Estimates, from a fitted model

# ML-estimated thermal conductivity λ [W/(cm K)]; ML-estimated enthalpy of formation [eV atom⁻¹]; ML-estimated Young modulus [GPa]; ML-estimated linear coefficient of thermal expansion [10⁻⁶/K]; ML-estimated melting temperature [K]
KSbTe2 = 0.0080 -0.56 33 25.5 913
Te2Ho6Fe = 0.012 -0.75 90 12.9 1630
Cu2VS3 = 0.030 -0.67 58 11.6 1188
AgBi5S2.4O5.6 = 0.009 -0.98 68 14.9 1078
KAl(WO4)2 = 0.027 -2.49 70 12.2 1359
Pr3Al5O12 (praseodymium aluminum oxide) = 0.077 -3.61 250 7.6 2097
Sc0.93Yb0.07BO3 = 0.14 -3.36 200 3.8 1958
Cu3NbS2.91Se1.09 (P-43m) = 0.031 -0.68 65 11.4 1352